Surrogate-model predictions

surrogate DFT-HSE06 predicts that a complex of a vacancy on the silicon sublattice and substitutional zinc on the carbon site in 4H-silicon carbide in P6$_3$mc, hexagonal has a complex binding energy for Fermi energy at the valence band edge (positive if bound) of 4.15 eV.
ML-predicted DFT-HSE06 gives Ta on Ga's site next to Zn on Ga's site in wurtzite GaN in P63mc a complex binding energy for neutral pair from neutral constituents (positive if bound) of 3.29 eV.
ML-estimated DFT-HSE06 predicts that a complex of a nitrogen interstitial defect and a chromium interstitial defect in monoclinic hafnia (remark: shallow levels aren't counted) has an E(+/2+) - E$_{VBM}$ of 2.19 eV.
ML-estimated DFT-HSE06 gives Cl on O's site next to interstitial Cl in rutile TiO2 in P42/mnm a complex binding energy for neutral pair from neutral constituents (positive if bound) of 0.74 eV.
ML-estimated DFT-HSE06 gives a complex of substitutional nickel on the gallium site and substitutional fluorine on the oxygen site in β-gallium(III) oxide in C2/m, monoclinic a complex binding energy for Fermi energy at mid-gap (positive if bound) of 0.83 eV.
ML-estimated DFT-HSE06 predicts that a complex of substitutional zirconium on the silicon site and substitutional barium on the silicon site in low quartz (silicon dioxide) has a complex binding energy for neutral pair from neutral constituents (positive if bound) of 1.15 eV.
estimated DFT-HSE06 predicts that W migration by the vacancy mechanism in GaSb in F-43m (zinc-blende, on Ga's site, paired with a vacancy of Ga, charge -1) has a migration barrier of 1.99 eV.
ML-predicted DFT-r2SCAN gives diffusion of interstitial vanadium in monoclinic zirconium dioxide (+4 charge state) a migration barrier of 2.21 eV.
surrogate DFT-HSE06 gives a complex of a lithium interstitial defect and a vacancy on the germanium sublattice in zinc blende Si$_{0.5}$Ge$_{0.5}$ (alloy in an ordered configuration) a complex binding energy for V$_{Ge}$′′ + Li$_{i}^{•}$ -> (V$_{Ge}$–Li$_{i}$)′ (positive if bound) of 1.51 eV.
ML-DFT-HSE06 predicts that a complex of substitutional antimony on the aluminum site and substitutional beryllium on the aluminum site in w-aluminum nitride has a complex binding energy for Be$_{Al}$′ + Sb$_{Al}^{••}$ -> (Be$_{Al}$–Sb$_{Al}$)$^{•}$ (positive if bound) of 1.25 eV.
ML-estimated DFT-HSE06 gives Sr on Hf's site next to interstitial Si in HfSiO4 in I41/amd a complex binding energy for Sr$_{Hf}$′′ + Si$_{i}^{×}$ -> (Sr$_{Hf}$–Si$_{i}$)′′ (positive if bound) of 0.77 eV.
estimated DFT-HSE06 gives Sr on Ga's site next to Ta on Ga's site in zinc-blende GaP in F-43m a complex binding energy for Sr$_{Ga}$′ + Ta$_{Ga}^{×}$ -> (Sr$_{Ga}$–Ta$_{Ga}$)′ (positive if bound) of 0.17 eV.
ML-estimated DFT-HSE06 gives a complex of substitutional tantalum on the beryllium site and substitutional barium on the beryllium site in wurtzite beryllia a complex binding energy for Ba$_{Be}^{×}$ + Ta$_{Be}^{••}$ -> (Ba$_{Be}$–Ta$_{Be}$)$^{••}$ (positive if bound) of 0.38 eV.
estimated DFT-HSE06 predicts that a complex of substitutional scandium on the indium site and substitutional nitrogen on the oxygen site in bixbyite indium(III) oxide (remark: shallow levels aren't counted) has an E(3+/4+) - E$_{VBM}$ of 0.83 eV.
estimated DFT-HSE06 predicts that a complex of substitutional gallium on the tin site and substitutional carbon on the oxygen site in rutile stannic oxide (remark: shallow levels aren't counted) has an E(3+/5+) - E$_{VBM}$ of 1.56 eV.
ML-estimated DFT-HSE06 gives a complex of substitutional gallium on the indium site and substitutional carbon on the indium site in zinc blende indium(III) phosphide a complex binding energy for Fermi energy at mid-gap (positive if bound) of 0.01 eV.